Surrogate-model predictions

* rhombohedral Ni3Se2(01-12) on a cubic YbHg(110) substrate: surrogate r2SCAN+rVV10 work of separation 1.85 J/m²
* tetragonal ZnF2(101) on a tetragonal Cu2HgSiTe4(110) substrate: surrogate r2SCAN+rVV10 work of separation 0.39 J/m²
* CsCl-type ErMg(110) on a cubic MgPd(111) substrate: surrogate r2SCAN+rVV10 work of separation 2.79 J/m²
* orthorhombic NiSi(111) on a tetragonal Sn(101) substrate: surrogate r2SCAN+rVV10 work of separation 2.22 J/m²
* Pm-3m NbIr3(110) on Fm-3m K2Te(111): surrogate r2SCAN+rVV10 (remark: this method failed a lab check: work of separation) work of separation 1.4 J/m²
* tetragonal TiAl3(101) on a tetragonal TeO2(100) substrate: surrogate r2SCAN+rVV10 (remark: this method failed a lab check: work of separation) work of separation 3.07 J/m²
* cubic CoSi2(110) on an orthorhombic perovskite NdRhO3(100) substrate: surrogate r2SCAN+rVV10 (remark: this method failed a lab check: work of separation) work of separation 3.14 J/m²
* body-centered cubic V(100) on a H-phase Ti2AlN(0001) substrate: surrogate r2SCAN+rVV10 work of separation 4.13 J/m²
* hexagonal HfB2(10-11) on a hexagonal MoP(0001) substrate: surrogate r2SCAN+rVV10 work of separation 4.78 J/m²
* hexagonal Be(0001) on a hexagonal YSi2(10-11) substrate: surrogate r2SCAN+rVV10 work of separation 1.9 J/m²
* I4/m Hf5Te4(110) on Im-3m Ra(100): surrogate r2SCAN+rVV10 work of separation 0.71 J/m²
* body-centered cubic Ra(100) on a tetragonal Nb5Si3(100) substrate: surrogate r2SCAN+rVV10 work of separation 1.61 J/m²
* trigonal HfSe2(0001) on an orthorhombic Ag3AsS4(010) substrate: surrogate r2SCAN+rVV10 work of separation 0.28 J/m²
* anti-ThCr2Si2-type Gd2BiO2(001) on a hexagonal LaGa2(0001) substrate: surrogate r2SCAN+rVV10 work of separation 2.51 J/m²
* cubic Ir(100) on a cubic AlP(110) substrate: surrogate r2SCAN+rVV10 (remark: this method failed a lab check: work of separation) work of separation 3.99 J/m²
* cubic ZrMo2(111) on a hexagonal NbAu2(10-10) substrate: surrogate r2SCAN+rVV10 work of separation 5.47 J/m²
* hexagonal Zn(10-10) on a tetragonal BaTe3(101) substrate: surrogate r2SCAN+rVV10 (remark: this method failed a lab check: work of separation) work of separation 0.65 J/m²
* α-Ti2Se(010) on a cubic Mo3Si(111) substrate: surrogate r2SCAN+rVV10 work of separation 3.86 J/m²
* tetragonal PdHg(101) on a body-centered cubic Mo(100) substrate: surrogate r2SCAN+rVV10 work of separation 3.23 J/m²
* Cmmm BiTi8O7(010) on Im-3m Mo(100): surrogate r2SCAN+rVV10 work of separation 3.76 J/m²
* face-centered cubic Pt(100) on a tetragonal ZrAl3(001) substrate: surrogate r2SCAN+rVV10 work of separation 6.56 J/m²
* D8m W5Si3(100) on a tetragonal TaAs(001) substrate: surrogate r2SCAN+rVV10 work of separation 4.66 J/m²
* tetragonal PdHg(101) on a half-Heusler NdPdBi(100) substrate: surrogate r2SCAN+rVV10 (remark: this method failed a lab check: work of separation) work of separation 1.62 J/m²
* Pm-3m NiAl(111) on Pnma Co2Si(101): surrogate r2SCAN+rVV10 work of separation 4.31 J/m²